These calculated values have been blurred a little, so none is exact

approximate HSE06 predicts that a nearest-neighbor pair of an O_i interstitial and aluminum on the silicon site in beta-Si3N4 has a (0/-1) level measured from the valence band maximum of 1.21 eV.
approximate HSE06 predicts that the nearest-neighbour pair of Al on the Sn sublattice and the V_O defect in rutile SnO2 has a transition level above valence band (+2/+1) of 0.02 eV.
approximate HSE06 gives Cl occupying one O site in the first coordination shell of the Zn-on-Al substitution in α-Al2O3 an energy of the +2/+1 transition above the valence band top of 0.45 eV.
approximate HSE06 predicts that W on Hf's site next to Zr on Hf's site in monoclinic HfO2 has a transition level above valence band (+2/+1) of 2.94 eV.
approximate HSE06 predicts that the Sc_Al-N_i complex in wurtzite AlN in P63mc has a ε(+1/0) above the valence band maximum of 1.55 eV.
approximate HSE06 predicts that S on the As site next to Sn substituting for Ga in cubic GaAs has a ε(+2/0) referenced to the valence band edge of 0.67 eV.
approximate HSE06 predicts that a complex of nitrogen at an oxygen site and phosphorus in place of one silicon atom in hafnon, HfSiO4 (remark: N_O–P_Si(+6) may not be converged; N_O–P_Si(+5) may not be converged; the host may rearrange around N_O–P_Si(+6)) has a +6/+5 level, VBM-referenced of 0.21 eV.
approximate HSE06 gives the 1NN complex of an extra F atom between lattice sites with substitutional Si on the Zr site in monoclinic ZrO2 in P21/c (remark: the host may rearrange around Si_Zr–F_i(0); Si_Zr–F_i can rearrange into a lower defect) a 0/-1 ionization level above the VBM of 0.97 eV.